Estimates, from a fitted model

# ML-estimated energy gap [eV]
CuPSe1.2S1.8: 2.05
Fe0.25Ga0.75As: 0.88
Mg(AsH6)2: 5.45
NiSb0.7Bi0.3Se3: 0.49
Tl2Al2Se3S: 2.07
CeS0.25O0.75F: 2.60
ZnCd2As2: 0.39
Ag8PtS6: 0.93
TlZnSbS3: 2.02
RbZr0.25W1.75O6: 3.44
hexagonal Ca0.9Sr0.1LiSb (P6_3/mmc, #194): 1.37
Zn0.99Cd0.01S: 3.63
ZnO0.9S0.1: 2.93
SrSnAg2Se4: 1.23
SmTlSe2: 1.48
Sr0.9Ba0.1CeO3: 3.87
Rb2LiTaO4: 5.00
SrCeTe3: 1.17
Sm0.2Nd0.8N: 1.21
Na4Al3.8Mn0.2Si19: 0.79
tetragonal Ba0.41Sr1.59ZnWO6 (I4/m, #87): 3.64
CdTe0.38S0.62: 1.69
AlIr0.01O8Te1.99V: 2.77
Cd0.72Hg0.28Se: 0.95